Crystal  Symmetry  Case  Functional  Remark  Midgap formation energy [eV]
Cu2HgGeS4  Pmn21  F at the S position (FS), in the growth that favours it most  ML-r2SCAN with HSE06 band edges  further charges may be stable  0.90
HoLuO3  Pnma  H in an interstitial position (H_i), in the growth that favours it most  ML-r2SCAN with HSE06 band edges  further charges may be stable  1.41
Bi2Si3O9  P63/m  H in an interstitial position (H_i), in the growth that favours it most  ML-r2SCAN with HSE06 band edges  further charges may be stable  0.98
AgTb2Se3Cl  P21/m  Zr at the Tb position (ZrTb), in the growth that favours it most  ML-r2SCAN+rVV10 with HSE06 band edges  further charges may be stable  0.76